Estimated by a model fitted to DFT

Ti (10-11) (P63/mmc) on an Y2BiO2 (001) (I4/mmm) substrate; ML-predicted r2SCAN+rVV10; separation work 3.22 J m⁻²